bilayer CrP2S7 was studied in ML-r2SCAN+rVV10 (remark: this method failed a lab check), where its separation energy per unit area equals 0.222 J m-2.